ML estimates for possibly hypothetical materials

Calculations on WPd3 in I4/mmm with ML-r2SCAN yield a formation enthalpy of 0.01 eV atom⁻¹. Calculations on Zr5P2Te4 in R-3m with ML-r2SCAN+rVV10 yield a plasma frequency of 1.91 eV. With ML-r2SCAN+U, we obtain for CaCu(TeO3)2 in C2/c a predicted band gap of 2.26 eV. With ML-r2SCAN+rVV10, we obtain for Tl(0001) on Si2N2O(010) (sinoite structure) (remark: this method failed a lab check) a work of separation of 0.92 J/m². Calculations on Ge on P's site in Sr3Al2P4 in C2/c with ML-r2SCAN with HSE06 band edges (remark: further charges may be stable) yield a (1-/0) charge transition level above the VBM of 0.75 eV. Calculations on BaCaMg4Si4O14 in Cmcm with ML-r2SCAN yield a high-frequency dielectric constant of 2.76. Calculations on C12H18N8O6 in P2_1/c with ML-r2SCAN (remark: without LO-TO splitting) yield a highest optical phonon frequency at Γ of 3440 cm^-1. Calculations on amorphous Ta61Ge39 oxynitride with 34% N with an ML model of a learned potential yield a mass density ρ_m of 6.09 g/cm³. Calculations on CoSi(BO3)2 in R-3 with ML-r2SCAN+U yield an effective mass of electrons of 25.9 mₑ. Calculations on Si(100) (Fd-3m) with a RbTmS2(10-14) (R-3m) overlayer, lattice match 2 with ML-r2SCAN+rVV10 with HSE06 band edges (remark: 4f levels left out) yield a valence band offset of the film with respect to the substrate of -1.83 eV. With ML-r2SCAN, we obtain for Y2Al2NiTe8 in P-1 a hole effective mass m_h* of 0.71 mₑ. With ML-r2SCAN+rVV10 with HSE06 band edges, we obtain for CuAu(101) in contact with AlPO4(10−12) (berlinite structure) a Schottky barrier to the conduction band of 3.19 eV.